A fitted model's guesses for real and hypothetical materials:

We ran ML-optB86b-vdW on orthorhombic CuS2 in Pnnm and found that its predicted band gap Eg is 0.00 eV.